2L-CaHI was studied in ML-r2SCAN+rVV10 (remark: this method failed a lab check), where its work of adhesion equals 0.229 J/m2.

Within ML-r2SCAN+rVV10, 2L-CeTe<sub>3</sub> (remark: this method failed a lab check) is found to have a work of adhesion of 0.369 J/m2.

bilayer PbBi2S4 was studied in ML-r2SCAN+rVV10 (remark: this method failed a lab check), where its work of adhesion equals 0.280 J/m2.

2L-ScHI was studied in ML-r2SCAN+rVV10 (remark: this method failed a lab check), where its work of adhesion equals 0.246 J/m2.

bilayer Nb2AgS4 was studied in ML-r2SCAN+rVV10 (remark: this method failed a lab check), where its work of adhesion equals 0.406 J/m2.

2L-Ta<sub>3</sub>WSe<sub>8</sub> was studied in ML-r2SCAN+rVV10 (remark: this method failed a lab check), where its work of adhesion equals 0.363 J/m2.

2L-NaNb<sub>2</sub>O<sub>4</sub>(OH) was studied in ML-r2SCAN+rVV10 (remark: this method failed a lab check), where its work of adhesion equals 0.540 J/m2.

2L-NbOsSe<sub>4</sub> was studied in ML-r2SCAN+rVV10 (remark: this method failed a lab check), where its work of adhesion equals 0.366 J/m2.